Estimates, from a fitted model

ML-estimated band gap energy [eV]
Cr0.0736P0.0184Fe2.902O4 1.4
Mg2TaSc5Ge4O20 4.9
Ba3Sn0.6Eu0.4Te4 1.7
Eu3SiS5 2.0
RbCa2Nb3Te10 (P21/m) 0.43
BaKAs0.9Sb0.1 1.1
Na0.9K0.1ZnP3O9 6.7
InSb0.98N0.02 0.13
Sr5Sn3O11 4.4
MgSnP1.6As0.4 1.8
Sr4Ag18O13 1.7
Cu1.3Tl0.75Mn0.98Sn0.99Se4 1.3
CsK(PS4)2 3.0
PrYSbClO4 2.8
Cs2KInF6 7.6
BPbBrO2 3.9
CsK2P 1.1
Hf2Cu3Cr3Rh3Se16 0.45
Ge0.2Sn0.8Cl2 3.6
KZn4Ga5Se12 2.4
Ni4Ta2O9 (P-3c1) 3.4
CsMgI0.4F2.6 7.2
Ca1.9Sr0.1La2O7 4.3
Rb3Sm(PS4)2 3.1
Ba2MnGe2O7 3.6
Sr5NbSb5 0.62
NbO7RbTe2 3.7
SrSnS2 2.0
TlCe2Ag3Te5 0.8
SrHgSiS4 3.2
Ca1.9Ce2.1Bi3 0.12
Cd2.85In0.15As2 0.38